{"formula": "film of tetragonal LaOF(100) on tetragonal BaTiO3(100)", "xc": "ML-r2SCAN+rVV10 with HSE06 band edges", "barrier height for holes going from LaOF to BaTiO3 [eV]": -0.13}
{"formula": "GeSi9", "sg": "P-4, tetragonal", "case": "Al replacing Ge (AlGe)", "xc": "ML-r2SCAN with HSE06 band edges", "remark": "further charges may be stable", "ε(-/0) − E_v [eV]": 0.04}